* CsSnAs (P63mc, #186): ML-r²SCAN+rVV10 hole effective mass mh* 0.3 m_e
* junction between LaxY1−xScO3 (x = 0.5) and KTaxSb1−xO3 (x = 0.25), strained to SrHf0.75Ti0.25O3 (001): an ML model of a dielectric-dependent hybrid+SOC (remark: this method failed a lab check) ΔEc (KTa0.25Sb0.75O3 relative to La0.5Y0.5ScO3) -3.9 eV
* bilayer SiAs: ML-r²SCAN+rVV10 (remark: this method failed a lab check) reversible work of separation per unit interface area 0.26 J/m2
* SiCd(100) surface (Fd-3m, #227): ML-DFT (r2SCAN) E_vac − EF 4.3 eV